Surrogate-model predictions

scheelite-type CaZnF4(112) deposited on tetragonal ZrO2(101) by ML-estimated r2SCAN+rVV10 → work of separation per unit area 1.8 J/m^2
cubic Ca(100) deposited on fcc Au(111) by ML-estimated r2SCAN+rVV10 → work of separation per unit area 2.77 J/m^2